ML-r2SCAN predicts that Mn9InB4Te2 (P2) has a resistivity times mean free path along best axis of 30.3 ×10⁻¹⁶ Ω m².
ML-r2SCAN+rVV10 gives Ni2ZrSe6 (#12) a least unscreened plasma energy over polarisations of 1.41 eV.
ML-r2SCAN+rVV10 gives Ba6Ca3SmI21 (P-1) an elastic constant (C13) of 14 GPa.
ML-r2SCAN gives Dy3LiGeS7 (#173) (remark: 4f levels left out) a predicted gap slope with log volume of 0.66 eV.
ML-r2SCAN gives Sc15Cu15Rh2 (#129) a lowest plasma frequency of 3.57 eV.
ML-r2SCAN shifted to the HSE06 gap predicts that lanthanum orthoantimonate (LaSbO4) (#141) has an onset of direct absorption at 10 per μm of 5.39 eV.
ML-r2SCAN predicts that the (101) surface of TaAsO5 (#62) has a filled surface states above valence top of 1.47 eV.
ML-r2SCAN gives Cr2Ir2GaGe3 (#8) a states at Fermi level of 0.337 per eV per atom.
ML-r2SCAN+rVV10 gives melt-quenched amorphous Ge31In12Sb17Te40 (remark: a learned potential made the glass) a mean bond length of 2.782 Å.
ML-r2SCAN gives Ni2Mo3 (P-3m1) a vibrational free energy (50 K) of 34.8 meV/atom.
ML-r2SCAN and r2SCAN+rVV10 predicts that Ba5CaS6 (#12) has an electronic polarisability of 48.8 Å³ per formula unit.
ML-r2SCAN+rVV10 gives CaSb (#194) a daylight through a 10 nm film of 69.6 %.